Machine-learning estimates, not calculations

formula & functional & remark & result \\
\hline
Pnma PdSi(011) on Pnma Ni2Ge(100) & ML-r2SCAN+rVV10 & - & interface separation energy 2.5 J m⁻² \\
R-3c IrF3(10-14) on P63/mmc AgCoO2(0001) & ML-r2SCAN+rVV10 & - & interface separation energy 1.95 J m⁻² \\
CeO$_2$ (111)/ZnWO$_4$ (110) interface & ML-r2SCAN+rVV10 & - & interface separation energy 1.21 J m⁻² \\
Pb (111)/CaCl$_2$ (100) interface & ML-r2SCAN+rVV10 & this method failed a lab check: work of separation & interface separation energy 0.17 J m⁻² \\
Ti$_3$B$_4$ (001)/LiF (100) interface & ML-r2SCAN+rVV10 & this method failed a lab check: work of separation & interface separation energy 0.62 J m⁻² \\
MgSiAs$_2$ (101)/PtGeSe (010) interface & ML-r2SCAN+rVV10 & - & interface separation energy 0.76 J m⁻² \\
Rh (001) in contact with C (110) (diamond type) & ML-r2SCAN+rVV10 & this method failed its lab check & work of interfacial separation per unit area 5.17 J m⁻² \\
Pm-3m ScPt(110) on F-43m AlAs(110) & ML-r2SCAN+rVV10 & this method failed a lab check: work of separation & interface separation energy 1.85 J m⁻² \\
R-3m B13C2(0001) on P63/mmc Tc(0001) & ML-r2SCAN+rVV10 & - & interface separation energy 5.3 J m⁻² \\
ErAuSn (110)/BeO (11$\bar{2}$0) interface & ML-r2SCAN+rVV10 & - & interface separation energy 0.87 J m⁻² \\
CsCl (100)/cubic Pr$_2$O$_3$ (100) interface & ML-r2SCAN+rVV10 & - & interface separation energy 0.85 J m⁻² \\
LaGaO$_3$ (110)/HfS$_2$ (0001) interface & ML-r2SCAN+rVV10 & - & interface separation energy 0.36 J m⁻² \\